Estimates, from a fitted model

For each compound: ML-estimated Young's modulus [GPa]; ML-estimated volume per atom [Å³ per atom]; ML-estimated formation enthalpy [eV/atom]
Tb₂Sc₃Ni₉P₇ 218 13.69 -1.09
Ta₃Bi₂S₆ 68 21.8 -0.94
YbCoSb 112 20.0 -0.69
GaHo₂NbO₇ 213 12.05 -3.27
Ti₂V₃B₄N 477 9.54 -1.05
Ti0.65Ta0.11V0.24C0.8N0.2 468 10.11 -1.03
CrSbZn 98 18.72 -0.13
La0.98Zn0.02 34.3 37.1 -0.04
TiRu₂ 214 14.60 -0.33
Pr₀.₉₈Ca₀.₀₂CrO₃ 246 11.55 -3.16
Zr₀.₉W₀.₁C 412 12.79 -0.97
Ga4Ge 75 19.69 -0.04
ScCoN 270 11.51 -1.25
Ti0.66Al0.34N 453 9.37 -1.71
Sr₂Ca₃YO₇ 158 15.11 -3.34
Au₅Bi₈ 50 25.8 -0.04
Nb0.99Fe2.01 257 13.20 -0.13
TiCo₀.₈Sr₀.₂Sb 148 18.56 -0.63
Fe2.43Cu0.57Si 203 11.58 -0.24
Ti₃Sn₂ 138 19.12 -0.49
ZrSn3O8 257 11.91 -2.43
Cs2In0.1Ga1.9Se5 24.6 32.8 -1.04
FeAsS₄ 60 20.1 -0.30
Pm-3m GaNO₃ 68 11.72 -0.95